ML-r²SCAN+rVV10 gives the (20$\bar{2}$1) facet of hexagonal Ba$_2$Mg$_2$CuP$_3$ (space group P6$_3$/mmc) (from the bulk band edges) an ionization potential (IP) of 3.04 eV.
ML-HSE gives the (10$\bar{1}$0) facet of hexagonal La$_5$Pr$_5$Ge$_6$O$_{26}$ (space group P6$_3$/m) (from the bulk band edges) (remark: 4f levels left out) an ionization potential (IP) of 4.97 eV.
ML-r²SCAN+rVV10 gives the (010) facet of triclinic C$_6$H$_6$CdN$_{10}$O$_2$S (space group P$\bar{1}$) (from the bulk band edges) an ionization potential (IP) of 6.09 eV.
ML-HSE gives the (010) facet of orthorhombic SrLaAgTe$_3$ (space group Cmcm) (from the bulk band edges) an ionization potential (IP) of 3.96 eV.
ML-r²SCAN gives the (100) surface of BaH2 (space group Pnma) (from the bulk band edges) an ionization potential (IP) of 5.11 eV.
ML-r²SCAN+rVV10 predicts that the (010) facet of monoclinic BGa$_2$As$_3$ (space group Cc) (from the bulk band edges) has an ionization potential (IP) of 4.95 eV.
ML-r²SCAN+rVV10 predicts that the (101) facet of tetragonal KPb$_2$Br$_5$ (space group I4/mcm) (from the bulk band edges) has an ionization potential (IP) of 6.77 eV.
ML-r²SCAN predicts that the (110) facet of layered perovskite strontium pyroniobate (space group Cmc2$_1$) (from the bulk band edges) has an ionization potential (IP) of 6.16 eV.
ML-r²SCAN+U predicts that the (100) facet of monoclinic Cu$_2$TiO$_5$ (space group C2) (from the bulk band edges) has an ionization potential (IP) of 6.88 eV.
ML-r²SCAN gives the (70$\bar{1}$) facet of monoclinic Ge$_2$V$_2$O$_7$ (space group C2) (from the bulk band edges) an ionization potential (IP) of 5.87 eV.
ML-r²SCAN gives the (011̄5) surface plane of Na₂RuSbO₆ (space group R3̄, No. 148) (from the bulk band edges) an ionization potential (IP) of 6.48 eV.
ML-r²SCAN+rVV10 predicts that the (10$\bar{1}$) facet of monoclinic CsGaSe$_2$ (space group C2/c) (from the bulk band edges) has an ionization potential (IP) of 4.91 eV.
ML-HSE predicts that the (010) facet of monoclinic Mg$_2$InNbO$_6$ (space group P2$_1$/c) (from the bulk band edges) has an ionization potential (IP) of 8.12 eV.
ML-HSE predicts that the (101) facet of triclinic Ra$_4$CaHf$_5$O$_{15}$ (space group P$\bar{1}$) (from the bulk band edges) has an ionization potential (IP) of 5.80 eV.
ML-r²SCAN gives the (20$\bar{3}$) facet of monoclinic lanthanum dititanate (space group C2/m) (from the bulk band edges) an ionization potential (IP) of 6.58 eV.
ML-HSE predicts that the (10$\bar{1}$4) facet of rhombohedral GdLuO$_3$ (space group R$\bar{3}$c) (from the bulk band edges) has an ionization potential (IP) of 6.62 eV.
ML-HSE gives the (0001) facet of trigonal SrRh$_2$O$_6$ (space group P$\bar{3}$1m) (from the bulk band edges) an ionization potential (IP) of 4.42 eV.
ML-HSE gives the (113) facet of triclinic K$_2$NaCo(CN)$_6$ (space group P$\bar{1}$) (from the bulk band edges) an ionization potential (IP) of 8.65 eV.
ML-r²SCAN+U predicts that the (010) facet of monoclinic MoAsO$_4$ (space group P2$_1$/c) (from the bulk band edges) has an ionization potential (IP) of 6.14 eV.
ML-r²SCAN gives the (100) facet of monoclinic ThRu$_4$Sb$_2$As$_{10}$ (space group C2/m) (from the bulk band edges) an ionization potential (IP) of 4.76 eV.
ML-HSE predicts that the (10$\bar{1}$0) facet of trigonal LiMgAlF$_6$ (space group P321) (from the bulk band edges) has an ionization potential (IP) of 11.39 eV.
ML-HSE gives the (010) facet of monoclinic cerium carbodiimide (space group C2/m) (from the bulk band edges) an ionization potential (IP) of 5.16 eV.
ML-r²SCAN gives the (110) surface of Na2BeO2 (space group I-42d) (from the bulk band edges) an ionization potential (IP) of 3.73 eV.
ML-r²SCAN+rVV10 gives the (100) facet of monoclinic Cs$_4$S$_3$ (space group P2$_1$/c) (from the bulk band edges) an ionization potential (IP) of 2.48 eV.